ML-r2SCAN+rVV10 predicts that amorphous Si82Ni18 oxynitride with 76% N (remark: a learned potential made the glass) has a modulus of elasticity of 199 GPa.
ML-r2SCAN and HSE06 gives CoCr<sub>2</sub>Se<sub>2</sub>S<sub>2</sub> in F-43m a high-frequency relative permittivity of 9.2.
ML-HSE06 predicts that the calcium chloride CaCl<sub>3</sub> in P-1 has a high-frequency relative permittivity of 2.87.
ML-r²SCAN gives NiBi(SO<sub>3</sub>)<sub>2</sub>Cl in Cmc2<sub>1</sub> an ε<sub>s</sub> of 14.8.
ML-r²SCAN predicts that Rb2GeO2S in P-1 has a bulk modulus K of 23.3 GPa.
ML-r2SCAN+rVV10 gives CsCdCl2Br in P4/mmm a predicted energy gap of 1.86 eV.
ML-r2SCAN+D4 predicts that RaTcF6 in R-3m has an E<sub>form</sub> of -3.21 eV per atom.
ML-r2SCAN+rVV10 gives the silver mercury indium sulfide AgHg<sub>2</sub>InS<sub>4</sub> in I-42m (temperature: 300 K) an isotope-pure lattice thermal conductivity (LTC) of 0.44 W/mK.
ML-r2SCAN with hybrid band edges predicts that a film of amorphous Ta<sub>0.7</sub>Tm<sub>0.3</sub>O<sub>2.2</sub> on Si (remark: a learned potential made the glass; this method failed a lab check; 4f levels left out) has a conduction band discontinuity (Ta<sub>0.7</sub>Tm<sub>0.3</sub>O<sub>2.2</sub> relative to Si) of 0.87 eV.
ML-r2SCAN+U on a learned potential's paths predicts that Mg<sub>i</sub> diffusion in magnesium tin oxide MgSn<sub>2</sub>O<sub>4</sub> in I4<sub>1</sub>/a (ion charge: 2, path: the easiest) has a barrier height for migration of 0.76 eV.
ML-HSE06 with spin–orbit coupling gives Ge<sub>0.65625</sub>Si<sub>0.34375</sub>/Si (substrate: Si<sub>0.8125</sub>Ge<sub>0.1875</sub>(110)) (remark: this method failed a lab check) a valence band discontinuity ΔE<sub>v</sub> (positive if higher in Si<sub>0.34375</sub>Ge<sub>0.65625</sub>) of 0.62 eV.
ML-r2SCAN with hybrid band edges predicts that a film of amorphous Sm<sub>0.7</sub>Al<sub>0.3</sub>O<sub>1.5</sub> on Si (remark: a learned potential made the glass; this method failed a lab check; 4f levels left out) has a conduction band discontinuity (Sm<sub>0.7</sub>Al<sub>0.3</sub>O<sub>1.5</sub> relative to Si) of 1.81 eV.
ML-r2SCAN with HSE06 band edges gives a manganese dopant on a dysprosium site (Mn<sub>Dy</sub>) in Dy<sub>3</sub>CuGeSe<sub>7</sub> in P6<sub>3</sub> (in the growth limit that most favours this defect) (remark: further charges may be stable) a defect formation energy E^f for a mid-gap Fermi level of 0.70 eV.
ML-r2SCAN and HSE06 gives Ag<sub>2</sub>Sn<sub>2</sub>PdPt<sub>3</sub>O<sub>12</sub> in Cmmm an ε<sub>s</sub> of 11.4.
ML-r²SCAN predicts that Nb<sub>3</sub>C<sub>3</sub>Sb in Cm has a predicted energy gap of 0.00 eV.
ML-r²SCAN gives the Sc-Mg-In compound ScMg<sub>14</sub>In in P4/mmm a Drude plasma frequency calculated with r2SCAN of 4.81 eV.
ML-r2SCAN with HSE06 band edges predicts that a magnesium dopant on an indium site (Mg<sub>In</sub>) in ε-indium sulphide (in the growth limit that most favours this defect) (remark: further charges may be stable) has a defect formation energy E^f for a mid-gap Fermi level of 0.95 eV.
ML-r2SCAN with hybrid band edges predicts that a film of amorphous ZrN<sub>0.36</sub>O<sub>1.45</sub> on ML MoTe<sub>2</sub> (remark: a learned potential made the glass; this method failed a lab check) has a conduction band discontinuity (Zr<sub>1</sub>O<sub>1.45</sub>N<sub>0.36</sub> relative to MoTe<sub>2</sub>) of 1.14 eV.
ML-r2SCAN with HSE06 band edges gives a manganese dopant on an oxygen site (Mn<sub>O</sub>) in ordered Hg<sub>0.5</sub>Cd<sub>0.5</sub>O in R-3m (remark: further charges may be stable) a (1+/0) thermodynamic transition level above the valence band edge of 1.55 eV.
ML-r2SCAN+rVV10 predicts that the (110) surface of SnSe2 in Ibam has an IP of 6.25 eV.
ML-r2SCAN+rVV10 gives the La-Ga-Bi compound La<sub>8</sub>GaBi<sub>5</sub> in I-4 a predicted energy gap of 0.00 eV.
ML-r2SCAN+U gives BiCoPO4 in Cmcm a predicted energy gap of 2.42 eV.
ML-HSE06 with spin–orbit coupling predicts that GaSb<sub>0.375</sub>P<sub>0.625</sub>/Ga<sub>0.1875</sub>Al<sub>0.8125</sub>P (substrate: GaP(001)) (remark: this method failed a lab check) has a conduction band discontinuity ΔE<sub>c</sub> (positive if higher in Al<sub>0.8125</sub>Ga<sub>0.1875</sub>P) of -0.21 eV.
ML-r²SCAN gives the (111) face of Y-Zr-Sn-Pt compound Y<sub>5</sub>Zr<sub>4</sub>Sn<sub>2</sub>Pt<sub>2</sub> in Pmm2 an oxygen adsorption energy calculated with the r²SCAN functional of -3.76 eV.